Ti7Al7Ag9As (#157) by ML-r2SCAN -> estimated band-gap energy 0.0 eV
YAs (Fm-3m), (100) surface by an ML model of the study of adsorption in HSE06+D4 (starting from r2SCAN's structures) -> HSE06+D4 adsorption energy of hydrogen 0.8 eV
K2MgH4 (I4/mmm), In on Mg's site by ML-HSE06 (remark: further charges may be stable) -> (0/+) charge transition level above the VBM 3.5 eV
Ga0.4375Al0.5625As0.4375P0.5625/Al0.5Ga0.5As on GaAs(001) by ML-HSE06+SOC (remark: this method failed a lab check) -> band offset VBM(Ga0.4375Al0.5625As0.4375P0.5625) − VBM(Al0.5Ga0.5As) -0.2 eV
Ba2Ni3Ga2 (Pmma) by ML-r2SCAN -> unscreened plasma frequency 2.5 eV
MgAuScO3 (#160) by ML-optB86b-vdW -> E_form -2.5 eV atom⁻¹
Na2PbCd2S4 (#12) by ML-r2SCAN+rVV10 -> m_e* 0.4 m0
Os(0001) coating on fluorite-type SrF2(111) by ML-r2SCAN+rVV10 (remark: this method failed a lab check) -> work of separation 0.6 J/m²